Crystal & Space group & Functional & Result \\
\hline
rhombohedral CoFePt$_2$Sc$_6$ & R$\bar{3}$m, No. 166 & ML-DFT-r2SCAN & longitudinal sound speed 4.57 km/s \\
Sr3Te2S & Immm & ML-r2SCAN+rVV10 & hole mass (along c) 1.09 m_e \\
Ca4Sc2TaNbN8 & P-1 & ML-DFT-r2SCAN & electron density of states mass 0.57 m_e \\
monoclinic Cl$_{12}$Hf$_3$Hg$_2$I$_{10}$Rb$_6$ & P2$_1$/c, No. 14 & ML-r2SCAN+rVV10 & density 4.51 g/cm³ \\
monoclinic Ag$_6$F$_{24}$Mg$_3$ORh$_2$ & Pm, No. 6 & ML-DFT-r2SCAN & vibrational free energy (1000 K) -304 meV/atom \\
C5H8Cl2O3 & P21 & ML-r2SCAN+rVV10 & hole density of states mass 10.3 m_e \\
triclinic potassium dihydrogen arsenate & P$\bar{1}$, No. 2 & ML-DFT-r2SCAN & distance to the next valence band 0.010 eV \\
cubic CoIr$_2$Te$_4$ & Fd$\bar{3}$m, No. 227 & ML-DFT-HSE06 & volume 23.7 Å³/atom \\